Machine-learning estimates, not calculations

- orthorhombic Te₂SO₇(010) on a rhombohedral Ca₂PI(10-14) substrate: ML-predicted r2SCAN+rVV10 ideal work of separation (W_sep) 0.31 J/m2
- cementite-type Cr₃C(011) on a hexagonal Nb₂AlC(0001) substrate: ML-predicted r2SCAN+rVV10 ideal work of separation (W_sep) 5.25 J/m2
- cubic PdCu₃(111) on a cubic KCl(100) substrate: ML-predicted r2SCAN+rVV10 (remark: this method failed a lab check: work of separation) ideal work of separation (W_sep) 0.45 J/m2
- Sb(0001) on PbF2(110) (fluorite structure): ML-predicted r2SCAN+rVV10 (remark: this method failed a lab check: a work of adhesion's change between two substrates) separation work 0.23 J/m2
- Pm-3m ScRh3(111) on P63/mmc Ti3Al(10-10): ML-predicted r2SCAN+rVV10 ideal work of separation (W_sep) 5.2 J/m2
- face-centered cubic Rh(111) on a chalcopyrite CaGeN₂(101) substrate: ML-predicted r2SCAN+rVV10 (remark: this method failed a lab check: work of separation) ideal work of separation (W_sep) 2.5 J/m2
- Pm-3m TmIn3(100) on Fm-3m BaF2(110): ML-predicted r2SCAN+rVV10 (remark: this method failed a lab check: work of separation) ideal work of separation (W_sep) 0.7 J/m2
- P4/nmm BiOCl(001) on Fdd2 PtF4(100): ML-predicted r2SCAN+rVV10 ideal work of separation (W_sep) 0.64 J/m2
- P31c Si3N4(10-10) on C2/c ZrMo2O8(001): ML-predicted r2SCAN+rVV10 ideal work of separation (W_sep) 1.43 J/m2
- body-centered cubic Li(110) on a Cu3Au-type HfIr₃(111) substrate: ML-predicted r2SCAN+rVV10 ideal work of separation (W_sep) 2.84 J/m2
- Im-3m Cr(111) on P-3m1 SnS2(0001): ML-predicted r2SCAN+rVV10 (remark: this method failed a lab check: work of separation) ideal work of separation (W_sep) 3.58 J/m2
- hexagonal Sr(10-10) on a monoclinic Pt₆Si₅(001) substrate: ML-predicted r2SCAN+rVV10 ideal work of separation (W_sep) 2.48 J/m2
- β-Co(100) on a zircon-type ThSiO₄(110) substrate: ML-predicted r2SCAN+rVV10 (remark: this method failed a lab check: work of separation) ideal work of separation (W_sep) 1.19 J/m2
- body-centered cubic Na(111) on a hexagonal Re(10-11) substrate: ML-predicted r2SCAN+rVV10 ideal work of separation (W_sep) 1.63 J/m2
- cubic Ca(100) on a cubic CoSi(100) substrate: ML-predicted r2SCAN+rVV10 ideal work of separation (W_sep) 2.24 J/m2
- tetragonal Pd₄S(001) on a hexagonal V₂AlC(0001) substrate: ML-predicted r2SCAN+rVV10 ideal work of separation (W_sep) 4.99 J/m2